These calculated values have been blurred a little, so none is exact

approximate HSE06 predicts that a complex of Al on the Zr site and substitutional Ta on the Zr sublattice in monoclinic ZrO2 has a ε(0/-1) above the valence band maximum of 5.22 eV.

approximate HSE06 gives the Mo_In-Si_In pair in bixbyite In2O3 a +4/+3 thermodynamic level (from VBM) of 0.75 eV.

approximate HSE06 predicts that a complex of a single Si vacancy and one Sn atom in place of a host Si atom at nearest-neighbour separation in silicon has an energy of the 0/-1 transition above the valence band top of 0.43 eV.

approximate HSE06 predicts that boron at a germanium site in quartz-type GeO2 has a ε(0/-1) − E_V of 1.86 eV.